* Al2C6Ca2IrO3 [F-43m], (110) surface: ML-r2SCAN E_surf 1.11 J/m^2
* Hf2MgO5 [Cc], (11-1) surface: ML-r2SCAN E_surf 1.38 J/m^2
* Mn5O30Pd4Pt6 [Pnnm]: ML-r²SCAN+U formation energy -1.05 eV/atom
* Fm-3m ThP(100) on a P-4m2 AlInAs2(100) [zincblende (110)] substrate: ML-r²SCAN+rVV10 with HSE06 band edges (remark: this method failed a lab check) barrier height Φ_Bn 0.61 eV